Machine-learning estimates, not calculations

formula, space group, system, theory, remark, result
alpha-quartz silica, P3221, pair made of a Zn atom occupying a Si lattice site and a Hf atom occupying a Si lattice site, ML-estimated HSE06 hybrid DFT, shallow levels aren't counted, transition level above valence band (-1/-2) 3.13 eV
zinc-blende SiGe, F-43m, "Ge on Si's site next to La on Ge's site, an ordered alloy", ML-estimated HSE06 hybrid DFT, shallow levels aren't counted, transition level above valence band (+1/0) 0.47 eV
zincite (zinc oxide), -, pair made of a Ni atom occupying a Zn lattice site and an Ag atom occupying a Zn lattice site, ML-predicted HSE06 hybrid DFT, shallow levels aren't counted, transition level above valence band (+2/+1) 0.08 eV
monoclinic gallium oxide, -, pair made of a Re atom occupying a Ga lattice site and a Hf atom occupying a Ga lattice site, ML-predicted HSE06 hybrid DFT, shallow levels aren't counted, transition level above valence band (+3/+2) 2.13 eV
α-quartz germanium dioxide, -, pair made of a Ge-site vacancy and a Na atom occupying a Ge lattice site, ML-HSE06 hybrid DFT, shallow levels aren't counted, transition level above valence band (+1/0) 1.72 eV
alpha-alumina, -, pair made of a Mn interstitial and a Be atom occupying an Al lattice site, ML-estimated HSE06 hybrid DFT, shallow levels aren't counted, transition level above valence band (-1/-2) 7.68 eV
HfZrO4, Pc, "C on O's site next to interstitial F, an ordered alloy", surrogate HSE06 hybrid DFT, shallow levels aren't counted, transition level above valence band (+4/+3) 1.97 eV
monoclinic zirconia, P21/c, pair made of a Ta atom occupying a Zr lattice site and a Sr atom occupying a Zr lattice site, ML-estimated HSE06 hybrid DFT, shallow levels aren't counted, transition level above valence band (+1/-1) 1.09 eV